Learned estimates of DFT results for possibly hypothetical materials (not first-principles results)

When Ce<sub>2</sub>OC (C2/m) is calculated with ML-PBEsol, the bulk modulus B is 106 GPa.
When amorphous Br<sub>24</sub>N<sub>39</sub>Sn<sub>37</sub> (2.613 g/cc) is calculated with ML-r2SCAN+rVV10 (remark: a learned potential made the glass), the Young's modulus is 81 GPa.